Q: What does ML-r²SCAN give for In2V3N7 (#36)?
A: The bulk elastic modulus is 153 GPa.

Q: What does ML-r²SCAN give for TiAl2 on GaN(0001)?
A: The interfacial energy γ is -0.64 J/m^2.

Task: estimate the ML-HSE06 + spin-orbit coupling result for In0.5Ga0.5As/MgSe on GaSb(001) (remark: this method failed a lab check).
Answer: valence band offset of In0.5Ga0.5As with respect to MgSe 1.78 eV

Task: estimate the ML-r²SCAN result for Zr7TiGe4 (#127).
Answer: bulk elastic modulus 126 GPa

Task: estimate the ML-r²SCAN+rVV10 result for cubic LaAlO3(110)/WC(10-11) (remark: this method failed a lab check).
Answer: work of separation 2.27 J/m^2

Task: estimate the ML-r²SCAN result for the (113) facet of Zr2OsPtGe2 (#115).
Answer: E_surf 2.01 J/m^2

Q: What does ML-r²SCAN give for a single arsenic impurity atom in Zn (#225)?
A: The solution energy E_sol (elemental solute reference) is 0.72 eV.

Q: What does ML-r²SCAN give for CaPd6Sn (P-6m2)?
A: The estimated bandgap is 0.00 eV.

Q: What does ML-r²SCAN with HSE06 band edges give for Sc on Sm's site in SmOF (R-3m) (in the growth that favours it most) (remark: further charges may be stable)?
A: The E_form (E_F at midgap) is 0.63 eV.

Q: What does ML-HSE06, on the structure from r²SCAN+U+rVV10 give for Mn8Fe4O11 (#1)?
A: The high-frequency dielectric constant is 5.25.

Q: What does ML-GGA-PBEsol give for the (100) surface of GdIrCu (Pnma)?
A: The E_surf is 1.59 J/m^2.

Task: estimate the ML-r²SCAN result for the (10-17) facet of Ca2Sc8Pt9 (#166).
Answer: E_surf 1.22 J/m^2

Q: What does ML-r²SCAN give for the (100) facet of SrPd2(SeO3)2Cl2 (#4) (from the bulk band edges)?
A: The valence band maximum below the vacuum level is 6.54 eV.

Task: estimate the ML-r²SCAN+rVV10 result for the (010) facet of SmInSe3 (#36) (remark: 4f levels left out).
Answer: valence band maximum below the vacuum level 6.42 eV

Q: What does ML-r²SCAN+rVV10 give for Rb3LaSe3 (#198)?
A: The bulk elastic modulus is 21.9 GPa.

Q: What does ML-r²SCAN+rVV10 give for the (213) surface of LiGa2Al2As3Se2 (I-4m2)?
A: The valence band maximum below the vacuum level is 5.53 eV.

Q: What does ML-r²SCAN give for the (001) facet of Ba2GaNbO6 (#225) (from the bulk band edges)?
A: The valence band maximum below the vacuum level is 4.67 eV.

Task: estimate the ML-r²SCAN+rVV10 with HSE06 band edges result for monolayer MoSe2 on ZrSiTe (remark: this method failed a lab check).
Answer: E_c − E_F at the interface 1.16 eV

Task: estimate the ML-r²SCAN result for Sc6HfRh2 (#69).
Answer: shear modulus G 37.1 GPa

Task: estimate the ML-r²SCAN result for Ca2CdTe3 (P-3m1) (remark: without LO-TO splitting).
Answer: highest Γ-point phonon frequency 212 cm^-1

Q: What does ML-r²SCAN give for Ca5La8In4Ag9 (#152)?
A: The estimated bandgap is 0.00 eV.

Q: What does ML-r²SCAN give for a BeCd/amorphous HfSiO4 stack, with 4.5 interfacial O atoms per nm² (remark: a learned potential made the glass; this method failed a lab check)?
A: The Φ_m,eff is 4.19 eV.

Task: estimate the ML-r²SCAN result for ScRh on GaSb(100).
Answer: interfacial energy γ 0.51 J/m^2

Task: estimate the ML-r²SCAN, with HSE06's ε∞ result for NiZrO3 (#161).
Answer: static relative permittivity 17.1

Task: estimate the ML-r²SCAN+rVV10 result for a two-layer CdInGaTe4 slab (remark: this method failed a lab check).
Answer: work of separation 0.265 J/m^2

Task: estimate the ML-r²SCAN result for a single aluminum impurity atom in bcc Ta.
Answer: solution energy E_sol (elemental solute reference) -0.41 eV

Task: estimate the ML-GW (G0W0 from r²SCAN) result for Bi4CdS7 (#65).
Answer: estimated bandgap 1.10 eV

Task: estimate the ML-r²SCAN+rVV10 result for the MoTe2 monolayer/Al(111) interface.
Answer: W_ad (unrelaxed) 0.43 J/m^2

Task: estimate the ML-r²SCAN+rVV10 with HSE06 band edges result for the ScAl3(110)/AlP(110) contact (remark: this method failed a lab check).
Answer: E_c − E_F at the interface 0.74 eV

Task: estimate the ML-HSE result for glassy silicon aluminum oxynitride (Si0.69Al0.31O1.082N0.509) (remark: a learned potential made the glass).
Answer: estimated bandgap energy with band tails included 4.68 eV

Q: What does ML-G0W0 with spin-orbit coupling give for SmInPt2S6 (C2) (remark: 4f levels left out)?
A: The estimated bandgap is 1.55 eV.

Task: estimate the ML-HSE result for the (31-1) facet of Na2LiVCl6 (#12) (from the bulk band edges).
Answer: valence band maximum below the vacuum level 7.72 eV